Surrogate-model predictions for real and hypothetical materials (not first-principles results)

Calculations on InAsSb3 (space group Pmmn) with ML-r²SCAN+rVV10 yield a heat of formation of 0.01 eV atom⁻¹. Calculations on MnFS3 (space group Pnma) with ML-r²SCAN+rVV10 yield a heat of formation of -1.01 eV atom⁻¹. With ML-r2SCAN meta-GGA, we obtain for Ba4NaCu4Si2Pd7 (space group C2/m) a heat of formation of -0.46 eV atom⁻¹. With ML-r2SCAN meta-GGA, we obtain for MnCoGa2 intermetallic (space group Pnma) a heat of formation of -0.15 eV atom⁻¹.